Estimates, from a fitted model

Columns: ML-estimated coefficient of linear thermal expansion [ppm/K]; ML-estimated room-temperature thermal conductivity [W/(m K)]
Ca2Ti2O7 = 14 2.8
Ca(HS)2 = 15 7.1
BaTeSi = 13 1.3
LaCO3Cl = 15 2.8
Hf0.54Ta0.46C0.94 = 7.3 36
Al4SiO4 = 5.5 7.2
Yb5Mn2B4 = 13 3.8
NbBa2SbO6 = 10 1.2
LiInMoS5 = 16 2.0
Ca4GaSc3O10 = 9 2.6
tetragonal ZrF0.08H1.92 (I4/mmm) = 9 24
HgMoS4 = 16 1.5
LiTlS2 = 12 2.3
Ga2.01SiH0.29O4.43F1.71 = 7.0 5.1
RbYbW2O8 = 10 3.0
FeAl1.88Nd0.12O4 = 5.5 5.8